Surrogate-model predictions for real and hypothetical materials.

When C8H28Cu2N12O6S6 [P-1] is calculated with ML-r²SCAN+rVV10 (remark: without LO-TO splitting), the maximum zone-center phonon frequency (no LO-TO splitting) is 3709 cm⁻¹.

When In2SSe2(100) [I41md] is calculated with ML-r2SCAN meta-GGA, the valence band maximum below the vacuum level is 5.8 eV.

When AgCrSnS4 [Imma] is calculated with ML-HSE06 hybrid DFT, the predicted band gap E_g is 1.5 eV.

When ScHf5Ru4 [P4/mmm] is calculated with ML-r2SCAN meta-GGA, the compression modulus is 155 GPa.

When NaF [P63/mmc] is calculated with ML-r2SCAN meta-GGA, the high-frequency dielectric constant ε_∞ is 1.9.

When Hf-terminated SrHfO3(010) with an Os(0001) overlayer is calculated with ML-r²SCAN+rVV10 (remark: this method failed a lab check), the W_sep is 1.6 J m-2.

When CaCN2 [R-3m] is calculated with ML-r²SCANh, the high-frequency dielectric constant ε_∞ is 3.1.

We ran ML-r²SCAN+rVV10 on amorphous Ta2O5–SiO2 (73.9 mol% Ta2O5, 26.1 mol% SiO2) (remark: a learned potential made the glass) and found that its volumetric mass density is 6.7 g/cm^3.